Machine-learning estimates, not calculations

The Cu-N pair (Cu_i–N_O) in hexagonal La2O3 was studied in ML-estimated HSE06, where its pair binding energy (neutral pair from neutral constituents, positive if bound) equals 3.14 eV.

The Si-Sc pair (Si_N–Sc_Si) in β-Si3N4 was studied in ML-estimated HSE06, where its pair binding energy (Sc_Si^{0} + Si_N^{1+} ⇌ (Sc_Si–Si_N)^{1+}, positive if bound) equals 2.1 eV.

Within ML-HSE06, the Mg-Fe pair (Mg_Zr–Fe_Hf) in monoclinic ordered Hf0.5Zr0.5O2 in Pc (alloy with ordered site occupancy) is found to have a pair binding energy (Fe_Hf^{0} + Mg_Zr^{0} ⇌ (Fe_Hf–Mg_Zr)^{0}, positive if bound) of 0.76 eV.

Within ML-estimated HSE06, the Si-Mg pair (Si_C–Mg_Si) in 4H-SiC is found to have a pair binding energy (neutral pair from neutral constituents, positive if bound) of 1.42 eV.

The Fe-S pair (Fe_i–S_O) in alpha-quartz SiO2 in P3_221 was studied in estimated HSE06, where its pair binding energy (S_O^{0} + Fe_i^{1-} ⇌ (S_O–Fe_i)^{1-}, positive if bound) equals 0.58 eV.

Ag on Si's site next to B on Si's site in diamond cubic Si in Fd-3m was studied in ML-estimated HSE06, where its pair binding energy (Fermi level at the conduction band minimum, positive if bound) equals -0.11 eV.

Within ML-estimated HSE06, the Cl-F pair (Cl_i–F_O) in monoclinic ZrO2 in P2_1/c is found to have a pair binding energy (F_O^{1+} + Cl_i^{1-} ⇌ (F_O–Cl_i)^{0}, positive if bound) of 0.63 eV.

Within surrogate HSE06, the Si-N pair (Si_F–N_F) in fluorite CaF2 is found to have a pair binding energy (Fermi level in the middle of the gap, positive if bound) of 4.63 eV.